A fitted model's guesses (not calculations)

Calculations on Al₃EuGd₄O₁₂ in #5 with ML-DFT-r2SCAN yield a rate of change of the band gap with pressure of 5 meV/GPa. With ML-r2SCAN+U, we obtain for AcInO₃ in #161 a rate of change of the band gap with pressure of 41 meV/GPa. Calculations on As₂Hf₂MoO₁₂ in #60 with ML-DFT-r2SCAN yield a rate of change of the band gap with pressure of 30 meV/GPa. With ML-DFT-r2SCAN, we obtain for Sr2SeS2O10 in P21/c a rate of change of the band gap with pressure of 11 meV/GPa.